## a-Al2O3-HfO2-La2O3 (molar ratio 47.2:40:12.8)
ML-r2SCAN+rVV10 results
remark: a learned potential made the glass
Young's modulus (Y): 129 GPa

## ScMnNi4Ba2 in Pmma
ML-r2SCAN meta-GGA results
bulk modulus B: 45.2 GPa

## amorphous SiO2–HfO2 dielectric stack incorporating a layer of Pr–Ti–O with cation fractions of 75% Pr and 25% Ti
ML-r2SCAN meta-GGA results
remark: a learned potential made the glass; this method failed a lab check; the HfO2 is largely crystalline
threshold-voltage change (ΔV_TH): -0.460 V

## (0 0 1)-oriented NaGa(SeO4)2 surface in C2/m, monoclinic, from the bulk band edges
ML-r2SCAN meta-GGA results
ionization potential: 6.47 eV

## Sr2V2O7 (distrontium divanadate) in C2/m, monoclinic, aluminum dopant on an oxygen site (Al_O)
ML-HSE06 hybrid DFT results
remark: further charges may be stable
donor level (+/0) above E_v: 3.65 eV

## a-Si0.58Ta0.36Al0.06O1.19N0.64
an ML model of a learned potential results
density: 4.66 g/cm3

## SrCaBTaO6 in Cmcm, orthorhombic
ML-r2SCAN meta-GGA results
ΔH_f: -3.17 eV atom⁻¹

## palladium(111)/single-layer antimonene junction
ML-r2SCAN+rVV10 results
unrelaxed interfacial cleavage energy: 2.09 J/m2

## Nb (columbium) in P6/mmm, hexagonal, dilute As impurity
ML-r2SCAN meta-GGA results
impurity solution energy relative to its pure element: -1.36 eV

## AgLiCdSnSe4 in I-4, tetragonal, silver vacancy (V_Ag)
ML-r2SCAN+rVV10 with HSE06 band edges results
remark: further charges may be stable
acceptor level (0/−) above E_v: 0.11 eV

## LaI2Br in P6_3/mmc, hexagonal
ML-r2SCAN+rVV10 results
electron effective mass: 3.0 m_0

## amorphous SiO2–HfO2 dielectric stack incorporating a layer of Sc–La–O with cation fractions of 75% Sc and 25% La
ML-r2SCAN meta-GGA results
remark: a learned potential made the glass; this method failed a lab check; the HfO2 is largely crystalline
threshold-voltage change (ΔV_TH): -0.282 V

## rhombohedral aluminum carbide (0001)/cubic germanium telluride (100) interface, coincidence cell 2
ML-r2SCAN+rVV10 with HSE06 band edges results
valence band offset (Al4C3 relative to GeTe): -0.69 eV

## amorphous Al2O3-doped B2O3 (18 mol% Al2O3)
ML-r2SCAN+rVV10 results
remark: a learned potential made the glass
Young's modulus (Y): 39.8 GPa

## Na2CuF6 in P2_1/c, monoclinic, migration of the sodium vacancy, ion charge: 1, path: the easiest
ML-HSE06 on a learned potential's paths results
activation barrier for hopping: 0.51 eV

## ruthenium contact on β-Ga2O3(001)
ML-r2SCAN with HSE06 band edges results
remark: this method failed a lab check
electron Schottky barrier: 1.03 eV